Estimates from a network trained on simulations for materials that may not exist.

Task: estimate the ML-HSE06 + spin-orbit coupling result for the In0.9375Al0.0625As0.875Sb0.125/InAs0.5625Sb0.4375 heterojunction on GaSb(110) (remark: this method failed a lab check).
Answer: CBO (InAs0.5625Sb0.4375 relative to In0.9375Al0.0625As0.875Sb0.125) 0.2 eV

Q: What does ML-r²SCAN give for amorphous Ca–Zr–La (66 at.% Ca, 25 at.% Zr and 9 at.% La) (remark: a learned potential made the glass)?
A: The per-atom formation energy is 0.2 eV atom⁻¹.

Task: estimate the ML-r²SCAN with hybrid band edges result for the amorphous Ba2Y2O5–1L MoS2 interface (remark: a learned potential made the glass; this method failed a lab check).
Answer: ΔEc (barrier for electrons) 3.3 eV

Q: What does ML-r²SCAN with hybrid band edges give for the amorphous Y0.7Si0.3O1.65–GaP interface (remark: a learned potential made the glass; this method failed a lab check)?
A: The ΔEc (barrier for electrons) is 1.8 eV.